Machine-learning estimates for real and hypothetical materials:

[an ML model of the study of a defect (r2SCAN, against HSE06's band edges)] zinc oxide (P6₃mc), H interstitial (remark: further charges may be stable): defect's formation energy in mid-gap, under the growth that favours it = 0.61 eV